These calculated values have been blurred a little, so none is exact.

The short answer is that the approximate r2SCAN upper-bound migration energy E_m parallel to the (1 0 0) plane for Mn migration by the interstitial mechanism in Si2N2O (Cmc21, orthorhombic, charge 0, unpaired electrons: 3) (remark: In HSE06 the form with 5 unpaired electrons is 0.12 eV lower, and its own barrier is 0.47 eV) is about 2.08 eV.
Approximate r2SCAN highest transition-state energy among solute hops for vacancy-assisted diffusion of substitutional Pt on Ni sites in fluorite-type NiSi2 (remark: In r2SCAN the search met a form with two or more host atoms on other elements' sites, 3.0 eV under the path's top; The r2SCAN search in 96 sites also met a path whose top is at only about 2.9 eV): 3.88 eV.
The approximate HSE06 ε(2-/4-) − E_v for Ca on Zr's site next to Sr on Zr's site in monoclinic ZrO2 (P21/c) (remark: the host may rearrange around Ca_Zr–Sr_Zr(-2)) is 1.4 eV.
Property: work of interfacial separation; system: tetragonal Sn(101) grown on cubic PdCu3(110); approximate r²SCAN+rVV10 value: 2.82 J m-2.
Here the E(Si site, 2nd atomic layer of Si) − E(main interface site) for Se in place of Ge or Si at the interface of Si0.5Ge0.5 on Si(110) (1.19×10¹⁴ per cm²) (remark: the alloy is an ordered stand-in) is given by approximate r2SCAN as 0.0 eV.
Evaluating the E(Ge site, 2nd atomic layer of Ge) − E(main interface site) for the Ge/Si(001) heterojunction with B on an interfacial Ge or Si site (1.69×10¹⁴ per cm²) with approximate HSE06 gives about 0.02 eV.
Estimated ΔE_c (LaYO3 relative to MgO) for Pnma LaYO3(100) on Fm-3m MgO(100) (approximate r²SCAN+rVV10 with HSE06 band edges): -0.01 eV.
Within approximate r2SCAN, the shift of the VBO and CBO (In0.5Al0.5P − In0.5Ga0.5P) for Bi in place of P at the interface of In0.5Al0.5P on In0.5Ga0.5P(001) (1.55×10¹⁴ per cm²) comes to about 0.0 eV.
Approximate HSE06 predicts the pairing energy (neutral pair from neutral constituents, energy cost of separating the pair) for Li on Ga's site next to Si on Ga's site in wurtzite GaN (P63mc) to be about 3.51 eV.
[approximate r²SCAN+rVV10 with HSE06 band edges] The p-type SBH for the orthorhombic CrB(010)/hexagonal AcBr3(10-11) interface (remark: this method failed a lab check: a barrier's change between two metals on one substrate) is 3.0 eV.
For a system consisting of interstitial bromine at the interface of Si0.5Ge0.5 grown on (111)-oriented silicon (0.65×10¹⁴ per cm²) (remark: another sort of site lies lower; the alloy is an ordered stand-in), the approximate r2SCAN segregation energy from bulk Si0.5Ge0.5 is 0.00 eV.
The approximate HSE06 number for the (-1 0 2) in-plane migration barrier of Sn migration by the interstitial mechanism in HfO2 (P21/c, monoclinic, charge +4) is about 2.1 eV.
The approximate HSE06 (VASP, unrelaxed, k points: 2) prediction for the dopant segregation energy referenced to the bulk of P in a void on the film side of the a-Ti0.50(Si,Ge)0.50/Si0.5Ge0.5 interface (sample 14, site 1, coordinated by 1 Ti, 2 Ge and 4 Si) is about 2.4 eV.
The approximate HSE06 functional places the metastable ε(1-/2-) − E_v for a Ge–Mg defect pair (Ge_{Al}–Mg_{Al}) in wurtzite AlN at 4.64 eV.
Q: What is the approximate r²SCAN+rVV10 with HSE06 band edges ΔE_c (CaFI relative to GaS) for a vertical CaFI/GaS heterostructure of monolayers? A: about 2.06 eV.
The migration barrier for 3D percolation for N_{i} migration in bixbyite Sc2O3 (3- charge state) (remark: In r2SCAN a form with the displaced host atom further from the guest, or the host further rearranged, lies up to 0.3 eV below the lowest compact form), according to approximate HSE06, is 2.2 eV.
For a vertical GaGeTe/PbI2 heterostructure of monolayers (remark: this method failed a lab check: barrier for holes), the ΔE_v (PbI2 relative to GaGeTe) expected from approximate r²SCAN+rVV10 with HSE06 band edges is about -1.6 eV.
